A fitted model's guesses for real and hypothetical materials (not calculations)

Calculations on amorphous Si58Sr18Y17Sc7 oxide with ML-HSE06 (remark: a learned potential made the glass) yield an estimated gap with tail states of 5.67 eV.

Calculations on amorphous Pb29Ga71 with ML-HSE06 (remark: a learned potential made the glass) yield an estimated gap without tail states of 1.78 eV.

With ML-r2SCAN, we obtain for amorphous Si89V11 oxynitride with 12% N (remark: a learned potential made the glass) an estimated gap with tail states of 2.57 eV.

Calculations on amorphous 47.8Al2O3·26.1Ta2O5·26.1SiO2 with ML-r2SCAN (remark: a learned potential made the glass) yield an estimated gap with tail states of 3.85 eV.